| compound | space group | theory | refractive index at long wavelengths |
|---|---|---|---|
| Sr3Tl2Br8 | P1, No. 1 | ML-r²SCAN+U+rVV10 shifted to the HSE06 gap | 1.84 |